Machine-learning estimates, not calculations

compound & method & remark & work of separation W$_{sep}$ [J/m²] \\
\hline
P-6m2 WN(10-12) on F-43m GaSb(110) & ML-estimated r2SCAN+rVV10 & this method failed a lab check: work of separation & 2.29 \\
P63/mmc Er(10-10) on Cmcm La3TaO7(100) & ML-estimated r2SCAN+rVV10 & this method failed a lab check: work of separation & 1.88 \\
P4/mmm FeNi (101) deposited on P6$_3$/mmc GaS (0001) & ML-estimated r2SCAN+rVV10 & this method failed a lab check: work of separation & 0.72 \\
Pca21 HfO2(110) on Pm-3m KMgF3(100) & ML-estimated r2SCAN+rVV10 & - & 1.34 \\
Fm-3m Cu (100) deposited on P4$_2$/mnm RuO$_2$ (101) & ML-estimated r2SCAN+rVV10 & - & 1.95 \\